These calculated values have been blurred a little, so none is exact

Within approximate HSE06, the Ba_Hf–F_O center in m-HfO₂ (remark: the host may rearrange around Ba_Hf–F_O(+2); a lower state of Ba_Hf–F_O(+2) may be missing; the host may rearrange around Ba_Hf(+1); a lower state of Ba_Hf(+1) may be missing) is found to have an association energy for Ba_Hf[+] + F_O[+] -> (Ba_Hf–F_O)[2+] (> 0 is attractive) of 0.54 eV.